* BaCaYAuSe5 (Cmc21): ML-r2SCAN and r2SCAN+rVV10 static dielectric constant 16
* Gd3As5O12 (P-1, triclinic): ML-r²SCAN static dielectric constant 12
* Na5NpS5 (C2/m, monoclinic): ML-r2SCAN and r2SCAN+rVV10 static dielectric constant 10
* CuSeO4 (copper selenate) (Pnma, orthorhombic): ML-r2SCAN and HSE06 static dielectric constant 8
* Be2ZnSiSe4 (I-42m, tetragonal): ML-r²SCAN static dielectric constant 9
* RaMg2S3 (Immm, orthorhombic): ML-r2SCAN and r2SCAN+rVV10 static dielectric constant 13
* Cs3KHf2O6 (R-3, rhombohedral): ML-r²SCAN static dielectric constant 12
* Hf3TiZn2Cu6O16 (P4122): ML-HSE06 static dielectric constant 17
* Ba2CaO3 (P-3m1, trigonal): ML-r²SCAN static dielectric constant 36
* C6H6AgLiN4 (R-3m): ML-r²SCAN static dielectric constant 4.2
* AgV(SeO4)2 (C2/m, monoclinic): ML-r2SCAN+U and HSE06 static dielectric constant 10
* GeLaO(CO4) (P-1): ML-r2SCAN+U and HSE06 static dielectric constant 11
* LaInW2O8 (I-4, tetragonal): ML-r²SCAN static dielectric constant 24
* AlY3Te6 (R-3m): ML-r2SCAN and r2SCAN+rVV10 static dielectric constant 14
* K3AcTi2Ni2Bi2S10 (P6_3mc, hexagonal): ML-r2SCAN+rVV10, with HSE06's ε∞ static dielectric constant 22
* CuAlTe2 (copper aluminum ditelluride) (Ima2, orthorhombic): ML-HSE06+D3 static dielectric constant 9